Machine-learning estimates, not calculations

Crystal & Theory & Remark & Work of separation [J/m²] \\
\hline
orthorhombic ZnSiN$_{2}$ (010) covered by 413 MAX phase AlTi$_{4}$N$_{3}$ (0001) & ML-estimated r2SCAN+rVV10 & this method failed a lab check: work of separation & 3.77 \\